Surrogate-model predictions

Formula  Symmetry  Case  Functional  Remark  Result
monoclinic ZrO2  -  substitutional Ba on the Zr sublattice paired with La replacing a Zr atom  estimated HSE06  -  complex binding energy for total charge -3 -0.09 eV
polar orthorhombic HfO2  -  Mo_Hf-V_O complex  ML-predicted HSE06  shallow levels aren't counted  +3/+2 level, VBM-referenced 2.8 eV
MgO  Fm-3m  substitutional beryllium on the magnesium sublattice paired with zinc replacing a magnesium atom  ML-predicted HSE06  -  energy released by the reaction Be_Mg(0) + Zn_Mg(0) → Be_Mg–Zn_Mg(0) 0.25 eV
rutile GeO2  P42/mnm  Cl atom occupying an O site next to Y substituting for Ge  ML-estimated HSE06  -  binding energy (positive if they attract) (Fermi level at mid-gap) 0.64 eV
wurtzite AlN  -  complex of an As atom occupying a N site and Ca substituting for Al  ML-HSE06  shallow levels aren't counted  ε(0/-1) referenced to the valence band edge 2.34 eV
zinc-blende GaP  F-43m  substitutional Ga on the P site with the In-on-Ga substitution as its nearest neighbour  surrogate HSE06  -  binding energy (positive if they attract) (Ga_P(0) + In_Ga(0) → Ga_P–In_Ga(0)) 0.29 eV
α-Al2O3  -  lithium replacing an aluminum atom next to interstitial fluorine  ML-predicted HSE06  -  binding energy (positive if they attract) (Li_Al(+1) + F_i(+1) → Li_Al–F_i(+2)) 1.16 eV
h-BN  P63/mmc  substitutional arsenic on the boron sublattice next to sodium at a boron site  ML-estimated HSE06  -  binding energy (positive if they attract) (As_B(+1) + Na_B(-1) → As_B–Na_B(0)) 3.25 eV
c-Si  -  interstitial Mn atom adjacent to an interstitial vanadium atom  ML-HSE06  shallow levels aren't counted  transition level ε(+/2+) measured from the VBM 0.49 eV
3C-SiC  -  vacancy-assisted diffusion of substitutional vanadium on Si sites, neutral  estimated r2SCAN meta-GGA  -  migration barrier 4.54 eV
monoclinic Ga2O3  -  Zr_Ga substitution next to a Ni_i interstitial  estimated HSE06  -  binding energy (positive if they attract) (between neutral defects) 0.07 eV
ZrSiO4  -  Ba_int [+2], zircon-type  ML-predicted r2SCAN  -  long-range migration barrier 0.41 eV
bixbyite In2O3  Ia-3  Sr_In-C_i complex  estimated HSE06  -  binding energy (positive if they attract) (Fermi level at the conduction band's bottom) 0.8 eV
crystalline InGaZnO4, with Ga and Zn ordered in rows  -  F on O's site next to K on Ga's site  ML-HSE06  -  E_B (neutral) 3.14 eV
wurtzite ZnO  -  Ag at a Zn site paired with Zr on the Zn site  surrogate HSE06  -  binding energy (positive if they attract) (Fermi level at the valence band's top) -0.02 eV
α-quartz SiO2  -  Fe in interstitial configuration carrying total charge +3  surrogate HSE06  -  migration barrier 0.22 eV
wurtzite GaN  -  titanium in place of one gallium atom next to a potassium interstitial  ML-HSE06  -  binding energy associated with Ti_Ga(0) + K_i(+1) → Ti_Ga–K_i(+1) 0.21 eV
CaF2  Fm-3m  Si(i) [+2], fluorite-type  estimated HSE06  -  hopping barrier for long-range diffusion 1.72 eV
cubic Sc2O3  -  1NN complex of the Be_i defect with a single In atom replacing Sc  estimated HSE06  shallow levels aren't counted  +2/0 ionization level above the VBM 4.46 eV
zinc-blende CdTe  -  nearest-neighbor pair of strontium substituting for cadmium and arsenic in place of one cadmium atom  estimated HSE06  -  binding energy with the Fermi level at mid-gap 0.27 eV
diamond  -  Ti on C's site next to interstitial H  estimated HSE06  shallow levels aren't counted  transition level above valence band (0/-1) 3.57 eV
TiO2  -  Mo on interstitial sites carrying total charge +2, rutile  ML-predicted HSE06  -  hopping barrier for long-range diffusion 1.74 eV
ZnSe  F-43m  vacancy-mediated iron diffusion, zinc-blende, on Zn's site, paired with a vacancy of Zn, charge 0  ML-predicted r2SCAN  -  kinetic barrier to long-range diffusion 1.41 eV
HfZrO4  Pc  B on the Zr sublattice as a nearest neighbour of a single Zr vacancy, an ordered alloy  estimated HSE06  -  association energy for B_Zr(-1) + v_Zr(-4) → B_Zr–v_Zr(-5) 0.4 eV